Estimated by a model fitted to DFT

{"formula": "TiSi2(010) (Fddd) covered by hexagonal NbB2(0001)", "xc": "ML-predicted r2SCAN+rVV10", "work of separation per unit area [J/m²]": 4.2}
{"formula": "Pm-3m ThTe(110) on Pnma NdRhO3(100)", "xc": "ML-predicted r2SCAN+rVV10", "remark": "this method failed a lab check: work of separation", "work of separation per unit area [J/m²]": 4}
{"formula": "cubic Yb(111) covered by orthorhombic PtGe2(010)", "xc": "ML-predicted r2SCAN+rVV10", "work of separation per unit area [J/m²]": 2.4}
{"formula": "tetragonal BiOCl(001) covered by tetragonal Cu2CdGeSe4(001)", "xc": "ML-predicted r2SCAN+rVV10", "work of separation per unit area [J/m²]": 0.4}
{"formula": "film of Rh(111) on FeB-structured TiSi(210)", "xc": "ML-predicted r2SCAN+rVV10", "remark": "this method has passed no lab check, and failed one on pairs that react", "interface separation energy [J/m²]": 4.8}
{"formula": "cubic NbC(100) covered by tetragonal Ta4N5(001)", "xc": "ML-predicted r2SCAN+rVV10", "work of separation per unit area [J/m²]": 2.5}
{"formula": "Pm-3n Mo3Si(111) on Fm-3m Cu(100)", "xc": "ML-predicted r2SCAN+rVV10", "work of separation per unit area [J/m²]": 3.5}
{"formula": "P4/mmm BaNb7O9(001) on Pm-3m RbAu(100)", "xc": "ML-predicted r2SCAN+rVV10", "remark": "this method failed a lab check: work of separation", "work of separation per unit area [J/m²]": 0.8}
{"formula": "rhombohedral RbTmS2(0001) covered by hexagonal MgB2(0001)", "xc": "ML-predicted r2SCAN+rVV10", "remark": "this method failed a lab check: work of separation", "work of separation per unit area [J/m²]": 0.6}
{"formula": "orthorhombic HfSi2(010) covered by cubic TmAu(111)", "xc": "ML-predicted r2SCAN+rVV10", "work of separation per unit area [J/m²]": 2.8}
{"formula": "tetragonal AlInAs2(001) [zincblende (100)] covered by orthorhombic Nb2C(100)", "xc": "ML-predicted r2SCAN+rVV10", "remark": "this method failed a lab check: work of separation", "work of separation per unit area [J/m²]": 2.6}
{"formula": "P63/mmc Ti(10-10) on Fm-3m Au(110)", "xc": "ML-predicted r2SCAN+rVV10", "work of separation per unit area [J/m²]": 4.1}
{"formula": "hexagonal CaAgAs(0001) covered by tetragonal CoPt(101)", "xc": "ML-predicted r2SCAN+rVV10", "remark": "this method failed a lab check: work of separation", "work of separation per unit area [J/m²]": 1.5}
{"formula": "rhombohedral Bi2Te3(0001) covered by hexagonal AuSn(0001)", "xc": "ML-predicted r2SCAN+rVV10", "remark": "this method failed a lab check: work of separation", "work of separation per unit area [J/m²]": 0.8}
{"formula": "Pm-3m LaZn(100) on R-3m KNdTe2(10-11)", "xc": "ML-predicted r2SCAN+rVV10", "remark": "this method failed a lab check: work of separation", "work of separation per unit area [J/m²]": 0.8}
{"formula": "tetragonal Pd4S(100) covered by tetragonal Ta2Si(112)", "xc": "ML-predicted r2SCAN+rVV10", "work of separation per unit area [J/m²]": 4.7}
{"formula": "Pm-3m TbHg(100) on Im-3m Ta(110)", "xc": "ML-predicted r2SCAN+rVV10", "work of separation per unit area [J/m²]": 3.1}
{"formula": "I-43d Cu15Si4(100) on P4/mmm FePt(001)", "xc": "ML-predicted r2SCAN+rVV10", "work of separation per unit area [J/m²]": 4.3}
{"formula": "cubic BaF2(111) covered by chalcopyrite AgGaTe2(101)", "xc": "ML-predicted r2SCAN+rVV10", "work of separation per unit area [J/m²]": 0.3}
{"formula": "triclinic CaGe2O5(10-1) covered by fcc Cu(100)", "xc": "ML-predicted r2SCAN+rVV10", "remark": "this method failed a lab check: work of separation", "work of separation per unit area [J/m²]": 1.5}
{"formula": "tetragonal Sr4As2O(001) covered by γ-Ni(110)", "xc": "ML-predicted r2SCAN+rVV10", "remark": "this method failed a lab check: work of separation", "work of separation per unit area [J/m²]": 1.7}
{"formula": "P-31c Ti3O(10-10) on Fm-3m Yb(110)", "xc": "ML-predicted r2SCAN+rVV10", "work of separation per unit area [J/m²]": 1.9}
{"formula": "B3 BeTe(110) covered by trigonal Ag2F(10-10)", "xc": "ML-predicted r2SCAN+rVV10", "remark": "this method failed a lab check: work of separation", "work of separation per unit area [J/m²]": 1.8}
{"formula": "trigonal Ti3O(10-10) covered by trigonal ZrTe2(0001)", "xc": "ML-predicted r2SCAN+rVV10", "work of separation per unit area [J/m²]": 1.8}
{"formula": "half-Heusler YNiSb(100) covered by orthorhombic FeAl3Si2(110)", "xc": "ML-predicted r2SCAN+rVV10", "remark": "this method failed a lab check: work of separation", "work of separation per unit area [J/m²]": 2.3}
{"formula": "film of Au(111) on YB-terminated aluminium diboride-structured YB2(11−21)", "xc": "ML-predicted r2SCAN+rVV10", "remark": "this method has passed no lab check, and failed one on pairs that react", "interface separation energy [J/m²]": 2.5}
{"formula": "tetragonal PtS(101) covered by bct In(110)", "xc": "ML-predicted r2SCAN+rVV10", "remark": "this method failed a lab check: work of separation", "work of separation per unit area [J/m²]": 1.6}
{"formula": "trigonal Li2ZrF6(10-11) covered by face-centered cubic Au(111)", "xc": "ML-predicted r2SCAN+rVV10", "remark": "this method failed a lab check: work of separation", "work of separation per unit area [J/m²]": 0.3}
{"formula": "orthorhombic TiSi(001) covered by cubic Mo3Ge(110)", "xc": "ML-predicted r2SCAN+rVV10", "work of separation per unit area [J/m²]": 4}
{"formula": "rhombohedral CdCN2(01-12) covered by cubic TaIr3(100)", "xc": "ML-predicted r2SCAN+rVV10", "remark": "this method failed a lab check: work of separation", "work of separation per unit area [J/m²]": 1.8}
{"formula": "film of NiAl(110) on β-NaFeO2-structured LiGaO2(010)", "xc": "ML-predicted r2SCAN+rVV10", "remark": "this method failed a lab check: a work of adhesion's change between two substrates", "interface separation energy [J/m²]": 1.6}
{"formula": "tetragonal Y2BiO2(001) covered by hexagonal Ru(0001)", "xc": "ML-predicted r2SCAN+rVV10", "work of separation per unit area [J/m²]": 3.1}